At the ML-r2SCAN shifted to the HSE06 gap level, Cd2 F8 K1 [C2/m, no. 12] shows a direct-transition absorption coefficient α(589 nm) of 5 per μm.
According to ML-r2SCAN+rVV10 shifted to the HSE06 gap, Cd2 Cs1 K1 P2 [P-3m1, no. 164] has a direct-transition absorption coefficient α(589 nm) of 10 per μm.
At the ML-r2SCAN+rVV10 shifted to the HSE06 gap level, NaTbTe2 [R-3m] shows a direct-transition absorption coefficient α(589 nm) of 0 per μm.
According to ML-r2SCAN shifted to the HSE06 gap, NaCu2SbS4 [I-42m] has a direct-transition absorption coefficient α(589 nm) of 18 per μm.
According to ML-r2SCAN+rVV10 shifted to the HSE06 gap, Ge2 Mn1 Rb2 Te6 [P-3, no. 147] has a direct-transition absorption coefficient α(589 nm) of 18 per μm.
At the ML-r2SCAN+rVV10 shifted to the HSE06 gap level, S12H25NO5 [P1] shows a direct-transition absorption coefficient α(589 nm) of 0 per μm.
At the ML-r2SCAN+rVV10 shifted to the HSE06 gap level, C4H13N3CoO6V2 [P-1] shows a direct-transition absorption coefficient α(589 nm) of 0 per μm.
At the ML-r2SCAN+U shifted to the HSE06 gap level, NaMnO2 [P21/c] shows a direct-transition absorption coefficient α(589 nm) of 0 per μm.
According to ML-r2SCAN shifted to the HSE06 gap, Mo1 O6 W1 [R3m, no. 160] has a direct-transition absorption coefficient α(589 nm) of 0 per μm.
According to ML-r2SCAN shifted to the HSE06 gap, Ba2 O6 S1 Sr1 [Fm-3m, no. 225] has a direct-transition absorption coefficient α(589 nm) of 0 per μm.
According to ML-r2SCAN shifted to the HSE06 gap, Cr2 Hf1 La2 Mn2 S11 Y1 [C2/c, no. 15] has a direct-transition absorption coefficient α(589 nm) of 1 per μm.
At the ML-r2SCAN+rVV10 shifted to the HSE06 gap level, Ac6 At6 Eu1 Pb1 Te5 [P2/c, no. 13] shows a direct-transition absorption coefficient α(589 nm) of 2 per μm.